Estimates, from a fitted model

# ML-estimated Poisson's ratio ν; ML-estimated Debye temperature [kelvin]
AgHgBiTe3 | 0.33 129
TaLa3O7 | 0.27 404
Hf3GeC2 | 0.22 445
LuNi0.9Co0.1Sb | 0.24 312
HfB6 | 0.27 611
Tm2Sr3H6Se3O18 | 0.30 349
W0.85Ni0.15C1.007 | 0.26 558
Rh4CdSc | 0.34 313
AlIr2Mo2 | 0.31 348
RuCoCr (Fm-3m) | 0.28 474
TiC0.035N0.77O0.105 | 0.23 792
Sm0.75Nd1.25Zr2O7 | 0.28 500
VNbGa | 0.27 402
Mo0.05W0.95C1.007 (P-6m2) | 0.19 660
InTe7Pb4 (P-3m1) | 0.31 144
InKP4O12 | 0.21 414